Estimates from a network trained on simulations

ML-r2SCAN run on YAsO₄ (P2/c) finished: electron effective mass = 0.5 m₀
ML-r2SCAN+rVV10 run on C12H10Cl2Ni2O2 (P21) finished: electron effective mass = 10 m₀